Machine-learning estimates, not calculations

{"compound": "diamond", "system": "1NN complex of interstitial N with interstitial Mn", "method": "ML-predicted HSE06", "binding energy (positive if they attract) (Mn_i(+2) + N_i(0) → Mn_i–N_i(+2)) [eV]": 2.87}
{"compound": "hexagonal BN", "system": "Hf_B-In_B pair", "method": "surrogate HSE06", "remark": "shallow levels aren't counted", "location of ε(+1/0) above the valence band edge [eV]": 3.7}
{"compound": "4H-SiC", "system": "F on Si's site next to S on C's site", "method": "ML-predicted HSE06", "remark": "shallow levels aren't counted", "thermodynamic charge transition level (+3/+2) from the valence band [eV]": 0.66}
{"compound": "Hf0.5Zr0.5O2 in hafnia's polar orthorhombic form, with Hf and Zr in alternate (001) planes", "system": "Re_Zr-Te_O pair", "method": "ML-estimated HSE06", "reaction energy gain for Re_Zr(0) + Te_O(0) → Re_Zr–Te_O(0) [eV]": 0.86}
{"compound": "monoclinic HfO2", "system": "1NN complex of a single Te atom replacing O with In at a site normally held by Hf", "method": "ML-HSE06", "binding energy of the -2 complex [eV]": 0.6}
{"compound": "α-quartz SiO2", "system": "substitutional Se on the O sublattice next to the O vacancy", "method": "ML-predicted HSE06", "remark": "shallow levels aren't counted", "transition level for 0/-1 relative to the VBM [eV]": 7.38}
{"compound": "α-Al2O3", "system": "Mg_Al-Cr_i complex", "method": "estimated HSE06", "remark": "shallow levels aren't counted", "ε(+2/+1) measured down from the conduction band edge [eV]": 5.93}
{"compound": "wurtzite AlN", "system": "complex of the As-on-N substitution and one As atom in place of a host N atom at nearest-neighbour separation", "method": "ML-HSE06", "remark": "shallow levels aren't counted", "position of the +1/0 level above the VBM [eV]": 1.97}